Estimates, from a fitted model

# ML-estimated formation enthalpy [eV/atom]; ML-estimated compression modulus [GPa]
BaEu4H4S3O18 is -2.39, 77
B3Co is -0.19, 253
BaOs2 is 0.20, 111
EuH3Cl2 is -1.32, 25.2
BiS0.1Se0.9I is -0.36, 23.2
RbBa2Br5 is -2.46, 20.1
TeBr2 (tellurium dibromide) (space group Pnma, #62) is -0.32, 13.3
NiO2 (nickel dioxide) is -0.77, 75
Hf2Ga5 is -0.47, 109
In2Ni is -0.20, 94
AlInMo is -0.12, 131
CeSiGeO6 is -2.92, 127
Ba2CuCrO6 is -2.27, 73
RuIn2 is -0.15, 127
MgZn2WO6 is -2.25, 157
YB5O9 (yttrium pentaborate) is -2.97, 139
TmSbS is -1.56, 76
TaMg2 is 0.09, 80
CdBr is -0.80, 21.2
NdSeCl is -2.39, 65
GeCl2 is -0.91, 19.2
VFeSnO4F is -2.18, 123
Ba3NP is -0.96, 34.7
Sm4Ho2Se8O25 is -2.18, 56